Rough figures, taken from calculations and perturbed at random

compound; case; functional; remark; pair binding energy (positive if bound) for Si_{Hf}[1+] + Ta_{Hf}[1+] + h⁺ ⇌ (Si_{Hf}-Ta_{Hf})[3+] [eV]
ferroelectric orthorhombic hafnium dioxide; tantalum substituting for hafnium adjacent to silicon substituting for hafnium; approximate hybrid DFT (HSE06); the host may rearrange around Si_Hf–Ta_Hf(+3); 0.38